Every entry in this file is a machine-learned estimate of what the listed functional would return, not a calculated or measured result. Some random noise has been added.

Entry for diamond cubic Si (Fd-3m) containing the Mo_i defect attached to a monovacancy with three B substituted in its first shell (remark: all defects neutral): ML-predicted HSE06 hybrid DFT interstitial-to-cluster binding energy = 3.8 eV.
The ML-predicted HSE06 hybrid DFT prediction for the interstitial detachment energy (cost of moving the added interstitial far from the cluster, all species neutral) of the complex formed when an interstitial niobium atom joins a single Be2V defect in Si (silicon) is 2.8 eV.
The stepwise interstitial binding energy for the complex formed when one sodium atom in an interstitial position joins a dopant-vacancy complex of composition Be4V in α-germanium (remark: all defects neutral), according to ML-predicted HSE06 hybrid DFT, is about 2.5 eV.
The binding energy Eb (positive = bound) for neutral defects for interstitial Mn next to interstitial Mn in diamond-cubic Ge (Fd-3m), according to ML-predicted HSE06 hybrid DFT, is 2.3 eV.
